Estimated by a model fitted to DFT

## Nb2GaC(0001)/ZrNi3(10-10) interface
ML-r2SCAN+rVV10 results
work of separation W_sep: 5.17 J/m²

## bcc W(111)/V5Si3(110) interface
ML-r2SCAN+rVV10 results
work of separation W_sep: 5.13 J/m²

## K2O(110)/TaRuSb(110) interface
ML-r2SCAN+rVV10 results
work of separation W_sep: 2.47 J/m²

## Lu(10-11)/V3S(100) interface
ML-r2SCAN+rVV10 results
work of separation W_sep: 3.31 J/m²

## NiMnSb(111)/VN(100) interface
ML-r2SCAN+rVV10 results
work of separation W_sep: 2.59 J/m²

## Cr3C2(001)/Ca3WO6(010) interface
ML-r2SCAN+rVV10 results
remark: this method failed a lab check: work of separation
work of separation W_sep: 2.27 J/m²

## BaMoO3(100)/MoN(10-10) interface
ML-r2SCAN+rVV10 results
work of separation W_sep: 3.42 J/m²

## Gd3NbO7(010)/BaO2(001) interface
ML-r2SCAN+rVV10 results
work of separation W_sep: 0.72 J/m²

## Pd(001) on N-ended TaN(10−12) (tungsten carbide structure)
ML-r2SCAN+rVV10 results
remark: this method has passed no lab check, and failed one on pairs that react
work of separation W_sep: 2.45 J/m²

## Fe(110)/In2O3(110) interface
ML-r2SCAN+rVV10 results
remark: this method failed a lab check: work of separation
work of separation W_sep: 2.25 J/m²

## RuAl(110) bonded to Sn-terminated Zr2SnC(0001)
ML-r2SCAN+rVV10 results
remark: this method has passed no lab check, and failed one on pairs that react
work of separation W_sep: 3.29 J/m²

## Ta5B6(010)/Nd(0001) interface
ML-r2SCAN+rVV10 results
work of separation W_sep: 3.66 J/m²